Predictions of a model fitted to DFT for possibly hypothetical materials:

[ML-HSE06 hybrid DFT] Rb3La3CeS8 [R-3m]: predicted bandgap = 2.6 eV
[ML-HSE06 hybrid DFT] Bi2MgSe4 [R-3m]: predicted bandgap = 1.2 eV
[ML-HSE06 hybrid DFT] SrGaRuO6 [P312]: predicted bandgap = 1.3 eV
[ML-HSE06 hybrid DFT] La3Co20Si6 [Fm-3m]: predicted bandgap = 0.0 eV
[ML-HSE06 hybrid DFT] Mn(AsF6)F [P-1]: predicted bandgap = 4.7 eV
[ML-HSE06 hybrid DFT] Ga6Sb2As3P [P21/m]: predicted bandgap = 0.7 eV
[ML-HSE06 hybrid DFT] PbCrPa2O8 [Cmmm]: predicted bandgap = 0.2 eV
[ML-HSE06 hybrid DFT] Mo3O8 [C2/m]: predicted bandgap = 0.7 eV